Rough figures, taken from calculations and perturbed at random.

The short answer is that the approximate HSE06 hybrid DFT binding energy (positive if they attract) (between neutral defects) for a vacancy–vacancy defect pair (Va<sub>S</sub>–Va<sub>Zn</sub>) in zinc-blende ZnS (F-43m, #216) is 3.81 eV.
With the approximate HSE06 hybrid DFT functional, the binding energy (positive if they attract) (between neutral defects) for a C–C defect pair (C<sub>Ga</sub>–C<sub>Ga</sub>) in hexagonal GaN works out to about 2.39 eV.
Within the approximate HSE06 hybrid DFT approximation, the binding energy (positive if they attract) (between neutral defects) for a Mn–S defect pair (Mn<sub>Ga</sub>–S<sub>N</sub>) in alpha-GaN takes the value 1.85 eV.
Q: What is the approximate HSE06 hybrid DFT binding energy (positive if they attract) (between neutral defects) for In on Ge's site next to Sb on Ge's site in diamond-cubic Ge (Fd-3m)? A: about 1.36 eV.
Result for a F–vacancy defect pair (F<sub>O</sub>–Va<sub>O</sub>) in θ-Al<sub>2</sub>O<sub>3</sub> (C2/m, #12), approximate HSE06 hybrid DFT level, binding energy (positive if they attract) (between neutral defects): 0.9 eV.
The binding energy (positive if they attract) (between neutral defects) that approximate HSE06 hybrid DFT assigns to an As–Mg defect pair (As<sub>Si</sub>–Mg<sub>Si</sub>) in 4H-SiC is 2.33 eV.
The approximate HSE06 hybrid DFT binding energy (positive if they attract) (between neutral defects) for Ba on Hf's site next to interstitial H in monoclinic HfO2 (P21/c) (remark: the host may rearrange around Ba_Hf(0)) is 4.29 eV.
The binding energy (positive if they attract) (between neutral defects) obtained with approximate HSE06 hybrid DFT for a C–Hf defect pair (C<sub>Si</sub>–Hf<sub>Si</sub>) in α-quartz SiO<sub>2</sub> (P3<sub>2</sub>21, #154) (remark: C_Si–Hf_Si can rearrange into a lower defect) is about 0.6 eV.
What does approximate HSE06 hybrid DFT give for the binding energy (positive if they attract) (between neutral defects) of an O–N defect pair (O<sub>C</sub>–N<sub>i</sub>) in 4H-SiC (remark: O_C–N_i(0) can rearrange into a lower defect; O_C–N_i can rearrange into a lower defect; N_i can rearrange into a lower defect)? 3.07 eV.
Evaluating the binding energy (positive if they attract) (between neutral defects) for a S–vacancy defect pair (S<sub>C</sub>–Va<sub>C</sub>) in 4H-SiC (P6<sub>3</sub>mc, #186) with approximate HSE06 hybrid DFT gives about 3.15 eV.
